Calculated results with some random noise added

CdTe, interstitial Fe [+2], zinc-blende, unpaired electrons: 4
functional: approximate r2SCAN
remark: The search reached its limit of time before it had tried every likely hop, so a lower path is likelier than usual
kinetic barrier to long-range diffusion (in all three dimensions): 1.2 eV